Learned estimates of DFT results for possibly hypothetical materials.

We ran ML-DFT (PBEsol) on Sn₂Pd₉Cr (#123) and found that its intrinsic resistivity at 300 K is 48 μΩ cm. When a-Ge₀.₇₆Hf₀.₁₆Ti₀.₀₄Bi₀.₀₄O₁.₉₈ is calculated with ML-r2SCAN+rVV10 (remark: a learned potential made the glass), the formation energy per atom (E_form) is -2.07 eV/atom. When AlSr₃LiAs₂Se₂ (#10) is calculated with ML-DD-r2SCANH with spin-orbit coupling, the predicted band-gap energy is 2.03 eV. We ran ML-r2SCAN meta-GGA on O₆Rh₃P (#11) and found that its bulk modulus B_0 is 190 GPa. When the (103) facet of RaSiAs₂ (#122) is calculated with ML-r2SCAN+rVV10, the surface energy γ is 0.71 J m-2. When amorphous Ta73Y15Ti8Si4 oxide is calculated with ML-r2SCAN+rVV10 (remark: a learned potential made the glass), the mass per unit volume is 6.94 g/cc. We ran ML-r2SCAN+rVV10 on monolayer PbI2 on Bi(01-12) and found that its rigid work of separation is 0.22 J m-2. We ran ML-HSE06 hybrid DFT on LaScCo4As6 (P1) and found that its predicted band-gap energy is 0.00 eV. When the Ge–Ga antisite pair in Ga₂FeGe (#63) (charge: 0) is calculated with ML-r2SCAN meta-GGA, the swap energy ΔE_swap for two nearby atoms is 0.28 eV. When the Cmcm YGe₃(001)/P6₃/mmc gallium selenide (0001) interface is calculated with ML-r2SCAN+rVV10 with HSE06 band edges (remark: this method failed a lab check), the electron injection barrier is 0.27 eV. We ran ML-r2SCAN with HSE06 band edges on Au₃In/InGaP₂(001) (remark: this method failed a lab check) and found that its electron injection barrier is 1.05 eV. When the (011̄2) facet of vanadium borate (#167) is calculated with ML-r2SCAN+U, the E_vac − E_VBM is 5.96 eV. When the (110) facet of Zn₂Ti₄N (#227) is calculated with ML-r2SCAN+rVV10, the surface energy γ is 2.42 J m-2. We ran ML-r2SCAN meta-GGA on SrSiB₂O₆ (#72) (at T = 300 K) and found that its phonon thermal conductivity of the isotopically pure crystal is 5.4 W m-1 K-1. We ran ML-r2SCAN meta-GGA on ScBiSe₃ (#161) (remark: without LO-TO splitting) and found that its highest Γ-point phonon frequency is 255 cm-1. We ran ML-r2SCAN meta-GGA on a neutral Te vacancy defect (VTe) in tin telluride (#187) (Te-rich limit) and found that its defect formation energy is 2.00 eV. We ran ML-r2SCAN with HSE06's shift on amorphous Si59Al25Zn16 oxide (remark: a learned potential made the glass; this method failed a lab check) and found that its predicted Tauc gap is 5.26 eV. We ran ML-r2SCAN meta-GGA on Sr3SbP (Pnma) and found that its electronic contribution to the dielectric constant from r2SCAN is 7.25. When the (110) facet of Cu₂AgF₈ (#5) (from the bulk band edges) is calculated with ML-r2SCAN meta-GGA, the E_vac − E_VBM is 9.01 eV. When a P vacancy defect (VP) in AlZnPS (#160) is calculated with ML-r2SCAN with HSE06 band edges (remark: further charges may be stable), the acceptor level (0/−1) above E_v is 1.76 eV. We ran an ML model of a learned potential on amorphous silicon tantalum oxynitride (Ta/(Si+Ta) = 0.1, N/(N+O) = 0.37) and found that its density (d) is 3.23 g/cc. We ran ML-r2SCAN meta-GGA on Sr₆Hf₃SiAg₈ (#12) and found that its plasma energy is 2.11 eV. When VGa₂₄Ti₅O₃₀ (#12) is calculated with ML-r2SCAN+U, the bulk modulus B_0 is 123 GPa. When a Cl vacancy defect (VCl) in beryllium chloride (#72) (in the growth environment that most promotes this defect) is calculated with ML-r2SCAN+rVV10 with HSE06 band edges (remark: further charges may be stable), the formation energy (E_F = E_g/2) is 2.00 eV.